# Values estimated by a neural network for real and hypothetical materials (not simulated directly)

At the ML-r²SCAN+rVV10 with HSE06 band edges level, the silica(110) (I4̄2d)/Sb₂AsS₂(201̄) interface shows an E_v(SiO₂) - E_v(Sb₂AsS₂) of -4.53 eV.
According to ML-r²SCAN+rVV10, Ga7AlN8 (P3m1) has an effective hole mass of 1.51 m_e.
At the ML-PBEsol level, LaCo₂Ga₂B (102) (P4/mmm) shows an E_vac − E_F of 3.88 eV.
At the ML-r2SCAN level, a-SiO₂/(Gd,Li)O_x/a-HfO₂ (Gd:Li = 50:50 in the interlayer) (remark: a learned potential made the glass; this method failed a lab check; the HfO2 is largely crystalline) shows a threshold voltage shift ΔV_th of -0.703 V.
According to ML-r2SCAN, Tb₃ScO₆ (110) (Cmc2₁) (remark: 4f levels left out) has an ionization potential of 5.41 eV.
At the ML-r2SCAN level, TiTaO4 (Cmmm) shows a K_0 of 237 GPa.
At the ML-r²SCAN+rVV10 level, Sr₃In₂P₄ (C2/c) shows a direction-averaged phonon thermal conductivity of the isotopically pure crystal at room temperature from the Boltzmann transport equation with r2SCAN of 1.88 W m⁻¹ K⁻¹.
According to ML-r2SCAN, a neutral vacancy on the Al sublattice (V_Al) in Al₅O₆(BiO₃) (Cmc2₁) (aluminum-rich environment) has an E_form of 12.26 eV.
According to ML-r²SCAN, quasi-harmonic to first order, Sr2ZnGe2O7 (P-421m) has an average linear CTE at room temperature (r2SCAN) of 10.2 ppm/°C.
According to ML-r²SCAN+rVV10, bismuth diselenide (101̄) on top of yttrium oxide (110) (remark: this method failed a lab check) has a work of separation (WoS) of 0.84 J/m2.
According to ML-HSE06, Se on Mo's site in MoSeO (P63mc) (remark: further charges may be stable) has a (0/-) defect level above the top of the valence band of 0.78 eV.
According to ML-r2SCAN, YFe₅ (P6/mmm) has a mean linear CTE at room temperature of 11.6 ppm/°C.
According to ML-r2SCAN, Zn₇Ga₅ (311̄) (C2/m) has an E_vac − E_F of 4.20 eV.
According to ML-r²SCAN+rVV10, double perovskite Mn₂FeReO₆ (101̄) has an ionization potential of 4.42 eV.
According to ML-r2SCAN, CaPoPdSe2O11 (R3) has an electron effective mass m* of 2.51 m_e.
According to ML-HSE06, CsKSr₃Br₈ (Cmcm) has an estimated band gap E_g of 5.58 eV.